# Approximate values from a learned model for possibly hypothetical materials

Within ML-r2SCAN+rVV10, a film of Ca(001) on MnP-structured IrSi(011) (remark: this method failed a lab check) is found to have a wetting angle of 0 deg.

Within ML-r2SCAN+rVV10, a film of Al(111) on rock salt-structured BaO(001) (remark: this method failed a lab check) is found to have a wetting angle of 93 deg.

Ir(001) on NaF(001) (rock salt structure) was studied in ML-r2SCAN+rVV10 (remark: this method failed a lab check), where its wetting angle equals 151 deg.

Within ML-r2SCAN+rVV10, a film of Ca(001) on Al2O3(0001) (corundum type) (remark: this method failed a lab check) is found to have a wetting angle of 8 deg.

a film of CuPd(110) on olivine-structured BeAl2O4(100) was studied in ML-r2SCAN+rVV10 (remark: this method failed a lab check), where its wetting angle equals 98 deg.

a film of Os(0001) on ThH2-structured Pt2Si(101) was studied in ML-r2SCAN+rVV10 (remark: this method failed a lab check), where its wetting angle equals 91 deg.

Within ML-r2SCAN+rVV10, a film of Al3Sc(111) on Zr-ended orthorhombic perovskite-structured SrZrO3(010) (remark: this method failed a lab check) is found to have a wetting angle of 100 deg.

Within ML-r2SCAN+rVV10, CuAu(101) on WSi2(001) (molybdenum disilicide structure) (remark: this method failed a lab check) is found to have a wetting angle of 12 deg.

K(110) on Ta-ended TaN(10−11) (tungsten carbide structure) was studied in ML-r2SCAN+rVV10 (remark: this method failed a lab check), where its wetting angle equals 0 deg.

Within ML-r2SCAN+rVV10, W(110) on IrO2(110) (rutile structure) (remark: this method failed a lab check) is found to have a wetting angle of 86 deg.

Within ML-r2SCAN+rVV10, Cu3Au(111) on YVO4(100) (zircon structure) (remark: this method failed a lab check) is found to have a wetting angle of 125 deg.

a film of TiN(001) on rutile-structured SnO2(101) was studied in ML-r2SCAN+rVV10 (remark: this method failed a lab check), where its wetting angle equals 74 deg.

Within ML-r2SCAN+rVV10, a film of Sn(100) on fluorite-structured CdF2(111) (remark: this method failed a lab check) is found to have a wetting angle of 104 deg.

a film of Ce(111) on C(001) (diamond type) was studied in ML-r2SCAN+rVV10 (remark: this method failed a lab check), where its wetting angle equals 0 deg.

Within ML-r2SCAN+rVV10, a film of Ag(111) on orthorhombic perovskite-structured SrSnO3(001) (remark: this method failed a lab check) is found to have a wetting angle of 100 deg.

Within ML-r2SCAN+rVV10, a film of Sb(0001) on CrB-structured YSi(111) (remark: this method failed a lab check) is found to have a wetting angle of 0 deg.

Os(0001) on SrO(001) (rock salt structure) was studied in ML-r2SCAN+rVV10 (remark: this method failed a lab check), where its wetting angle equals 137 deg.

Within ML-r2SCAN+rVV10, a film of Pt3Sn(111) on FeB-structured HfSi(210) (remark: this method failed a lab check) is found to have a wetting angle of 11 deg.

Within ML-r2SCAN+rVV10, a film of Sc(0001) on Co2Si-structured Ni2Si(100) (remark: this method failed a lab check) is found to have a wetting angle of 0 deg.

Within ML-r2SCAN+rVV10, a film of Au(111) on B-ended aluminium diboride-structured ScB2(0001) (remark: this method failed a lab check) is found to have a wetting angle of 1 deg.

Within ML-r2SCAN+rVV10, Li(110) on Ti-ended Ti2SnC(0001) (211 MAX structure) (remark: this method failed a lab check) is found to have a wetting angle of 0 deg.

Within ML-r2SCAN+rVV10, a film of Ag(001) on α-MoB-structured WB(110) (remark: this method failed a lab check) is found to have a wetting angle of 44 deg.

Within ML-r2SCAN+rVV10, Sb(0001) on Ta2O5(111) (B-type pentoxide structure) (remark: this method failed a lab check) is found to have a wetting angle of 89 deg.

Within ML-r2SCAN+rVV10, a film of CuPd(110) on SnO2-ended cubic perovskite-structured BaSnO3(001) (remark: this method failed a lab check) is found to have a wetting angle of 97 deg.